| compound | space group | case | method | remark | result |
|---|---|---|---|---|---|
| Mn3Y7O13F | R3c | - | ML-HSE | - | below-bandgap Fresnel reflectance 0.09 |
| N4H6CuO5 | Pmn21 | - | ML-r2SCAN+rVV10 and HSE06 | - | max. longitudinal piezo voltage constant g 125 mV m/N |
| ZrH contact to AlN (0001) | - | - | ML-r2SCAN with HSE06 band edges | this method failed a lab check | p-type Schottky barrier 3.5 eV |
| MgSr2Ge2 | Pmm2, No. 25 | - | ML-r²SCAN | - | elastic constant C44 30 GPa |
| Tl3YO3 | P21/m | - | ML-r2SCAN + SOC | - | valence-band spin-splitting constant 0.000 eV Å |
| PbBa2O3 | Immm, No. 71 | - | ML-r²SCAN | - | Debye characteristic temperature 252 K |
| ordered Ba2PbW0.5Mo0.5O6 | P2_1/m, No. 11 | - | ML-r2SCAN+U | - | highest spin moment in any atom-centred sphere 0.8 Bohr magnetons |
| Y8Si | Fm-3m, No. 225 | - | ML-r²SCAN | - | Young modulus 61 GPa |
| RbV3O6(SeO3)2 | Fddd | - | ML-r²SCAN | - | E(VB) − E(VB−1) 0.00 eV |
| Au3Pt3Pd2Cu2Zr20 | P-1, No. 2 | - | ML-r²SCAN | - | imaginary part of the interband dielectric function at 2 eV 25 |
| ScCa2O3Br | P4/nmm, No. 129 | - | ML-r2SCAN shifted to the HSE06 gap + SOC | - | estimated absorption onset energy minus bandgap 0.46 eV |
| ordered CuAlSe1.5S0.5 | C2, No. 5 | (100) surface plane, from the bulk band edges | ML-r²SCAN | - | electron affinity 3.8 eV |
| La2NdSe3 | P-3m1 | - | ML-r²SCAN | - | volume per atom 28 Å³ per atom |
| PtInKCl6 | P312, No. 149 | - | ML-r2SCAN+rVV10 | - | m*_DOS (electrons) 12 m0 |
| Pt2In7Al6MnMg3 | P4/mmm, No. 123 | - | ML-r²SCAN | - | B/G 2.7 |
| Al5Ba3 | P6_3/mmc, No. 194 | - | ML-r²SCAN | - | absorption cross section per particle volume (C_abs/V) for a small sphere immersed in water, 400 to 700 nm 15 μm²/μm³ |